At the ML-r²SCAN level, Ni2HfO4 (C2/m) shows a vibrational Helmholtz free energy at 1000 K of -226 meV per atom.
According to ML-r²SCAN, Gd₂V₂O₂Se₃ (C2/m, #12) has a vibrational Helmholtz free energy at 1000 K of -357 meV per atom.
At the ML-r²SCAN level, strontium iridium oxide (SrIr₂O₆) (Cmmm, #65) shows a vibrational Helmholtz free energy at 1000 K of -218 meV per atom.
According to ML-r²SCAN, CuAl₃₁As₃₁I (R3m, #160) has a vibrational Helmholtz free energy at 1000 K of -325 meV per atom.
According to ML-r2SCAN+U, calcium cadmium oxide (CaCd₂O₄) (Pbcm, #57) has a vibrational Helmholtz free energy at 1000 K of -286 meV per atom.
According to ML-r²SCAN, Ca₂SiO₄ (calcium orthosilicate) (Fddd, #70) has a vibrational Helmholtz free energy at 1000 K of -184 meV per atom.
According to ML-r2SCAN+U, intermetallic Dy₅Mo₂Fe₁₂ (Pmn2₁, #31) has a vibrational Helmholtz free energy at 1000 K of -399 meV per atom.
According to ML-r2SCAN+U, CaNi₃V₂O₈(OH)₂ (R3̄m, #166) has a vibrational Helmholtz free energy at 1000 K of -163 meV per atom.
According to ML-r²SCAN, Sc₂C (discandium carbide) (P3̄1m, #162) has a vibrational Helmholtz free energy at 1000 K of -242 meV per atom.
At the ML-r2SCAN+U level, Ca3Mg2Fe(SO3)6 (P-1) shows a vibrational Helmholtz free energy at 1000 K of -190 meV per atom.
According to ML-r²SCAN, strontium tin vanadium oxide (SrSnV₂O₈) (C2/c, #15) has a vibrational Helmholtz free energy at 1000 K of -218 meV per atom.
According to ML-r²SCAN, intermetallic Au₃Al₈ (Cmmm, #65) has a vibrational Helmholtz free energy at 1000 K of -357 meV per atom.